These notes report only estimates from a machine-learned model of what the named methods would give, not calculations or measurements. Some random noise has been added.

Based on ML-predicted HSE06, the stepwise interstitial binding energy for a vacancy whose nearest neighbours include four As in Si (Fd-3m) with the Pt interstitial attached (remark: all defects neutral) is estimated at 2.26 eV.
What does ML-predicted HSE06 give for the pair binding energy of Ni occupying one Ge site and a single Cr interstitial in adjacent positions in the SiGe, ordered as zinc blende (the real alloy is random) lattice (remark: all defects neutral)? 1.61 eV.
For the vacancy-dopant cluster P2V in silicon with an extra W atom between lattice sites attached, the incremental binding energy (separate cluster and interstitial minus the combined complex, all neutral) expected from ML-predicted HSE06 is about 2.00 eV.
Result for one Hf atom in an interstitial position bound to a single N3V defect in germanium, ML-predicted HSE06 level, interstitial binding energy (relative to the existing neutral cluster and a distant neutral interstitial, positive if bound): 4.3 eV.
Method: ML-predicted HSE06; property: complex binding energy (sum of the two neutral formation energies minus that of the neutral pair); structure: a single In atom replacing Si and interstitial W in adjacent positions in the SiGe lattice; value: about 1.15 eV.
Q: What is the ML-predicted HSE06 defect binding energy (pair and separate parts all uncharged, positive means bound) for the Co_Ge substitutional defect and Li at a site normally held by Ge in adjacent positions in the germanium lattice? A: 1.23 eV.
For reference, the ML-predicted HSE06 binding energy (drop in energy from two distant neutral defects to one neutral pair) for the nearest-neighbour configuration of Br occupying one Ge site and the Cr_Ge substitutional defect in Ge is about 1.64 eV.
The neutral-pair binding energy (positive when the pair is more stable than its separate neutral parts) for F at an interstitial site with a single Mn interstitial as its nearest neighbour in Si, according to ML-predicted HSE06, is 0.8 eV.
What does ML-predicted HSE06 give for the defect-defect binding energy of one Li atom in an interstitial position in the first coordination shell of Au on a host lattice site in Si (Fd-3m) (remark: all defects neutral)? 1.8 eV.
For a system consisting of a defect pair in silicon with a substitutional Cl atom next to Sc on the Si sublattice (remark: all defects neutral), the ML-predicted HSE06 binding energy is about 3.27 eV.
For an interstitial Zr atom next to substitutional Ta on the Si site in SiGe, the defect-pair binding energy (all species neutral, positive for attraction) at the ML-predicted HSE06 level of theory is 1.8 eV.
The ML-predicted HSE06 functional places the pair binding energy (energy of the isolated neutral defects minus that of the neutral pair) for the As_Si substitutional defect and Zr at an interstitial site in adjacent positions in the Si lattice at about 0.0 eV.
Based on ML-predicted HSE06, the complex binding energy (sum of the two neutral formation energies minus that of the neutral pair) for the first-neighbour pair formed by substitutional Mo on the Si site and a single Au interstitial in Si is estimated at about 2.9 eV.
For the nearest-neighbour configuration of the Hf_i defect and Ru substituting for Si in SiGe, the ML-predicted HSE06 binding energy (cost of moving the two defects far apart, all species neutral) is 1.5 eV.
Our ML-predicted HSE06 estimate of the pair stabilization energy (energy saved by combining two neutral defects into a neutral complex) for an extra Cu atom between lattice sites and substitutional Al on the Si site side by side in SiGe is 1.28 eV.
In the case of the Al_i defect bound to a cluster of three In substituted next to a vacancy in silicon, the neutral-interstitial binding energy from ML-predicted HSE06 is about 2.2 eV.
When a single Nb atom replacing Ge immediately neighbouring Hf at an interstitial site in SiGe (F-43m) is treated with ML-predicted HSE06, the pair dissociation energy (energy needed to split the neutral pair into isolated neutral defects) is 1.7 eV.
In this work, the defect-pair binding energy for a single Fe interstitial in the first coordination shell of a single La atom replacing Ge in germanium (remark: all defects neutral) at the ML-predicted HSE06 level is 1.8 eV.
